At the ML-r2SCAN+rVV10 level, a NbO(100)/LaGaO3(110) stack (remark: this method failed a lab check) shows a work of separation W_sep of 2.5 J m-2.

At the ML-r2SCAN+rVV10 level, P6/mmm YCu5(10-10) on Fm-3m TiN(100) (remark: this method failed a lab check) shows a work of separation W_sep of 1.9 J m-2.

According to ML-r2SCAN+rVV10, a HoRh(110)/ZrGeO4(112) stack (remark: this method failed a lab check) has a work of separation W_sep of 2.9 J m-2.

At the ML-r2SCAN+rVV10 level, P-4m2 CdZnTe2(001) [zincblende (100)] on I-42d CuGaSe2(101) (remark: this method failed a lab check) shows a work of separation W_sep of 0.5 J m-2.

At the ML-r2SCAN+rVV10 level, P4/mcc TaTe4(100) on Pnma Pd3B(001) (remark: this method failed a lab check) shows a work of separation W_sep of 1.4 J m-2.

At the ML-r2SCAN+rVV10 level, a CsAuCl3(001)/AgYTe2(001) stack (remark: this method failed a lab check) shows a work of separation W_sep of 0.4 J m-2.

At the ML-r2SCAN+rVV10 level, a CuAu(110)/Pb3O4(100) stack (remark: this method failed a lab check) shows a work of separation W_sep of 1.2 J m-2.

According to ML-r2SCAN+rVV10, an YSe(100)/PrH2(111) stack (remark: this method failed a lab check) has a work of separation W_sep of 0.9 J m-2.

According to ML-r2SCAN+rVV10, a NdGa2(10-11)/SnO2(100) stack (remark: this method failed a lab check) has a work of separation W_sep of 2.1 J m-2.

At the ML-r2SCAN+rVV10 level, a Sb(0001)/LaCuO2(01-12) stack, lattice match 2 (remark: this method failed a lab check) shows a work of separation W_sep of 0.4 J m-2.

According to ML-r2SCAN+rVV10, a BaAgSb(10-10)/NdRhO3(100) stack (remark: this method failed a lab check) has a work of separation W_sep of 1.2 J m-2.

According to ML-r2SCAN+rVV10, a PdSb2(110)/Sm2O2S(0001) stack (remark: this method failed a lab check) has a work of separation W_sep of 0.6 J m-2.